Rough figures, taken from calculations and perturbed at random

We ran approximate HSE06 on a complex of Cu in place of one Ga atom and Ga replacing an As atom in cubic GaAs (remark: Cu_Ga–Ga_As can rearrange into a lower defect) and found that its pair binding energy (Cu_Ga(-1) + Ga_As(0) → Cu_Ga–Ga_As(-1)) is 1.65 eV.

When a complex of S replacing a C atom and a vacant C site in 4H-SiC is calculated with approximate HSE06 (remark: S_C–v_C(+4) may not be converged), the pair binding energy for a Fermi level at the valence band's top is -1.23 eV.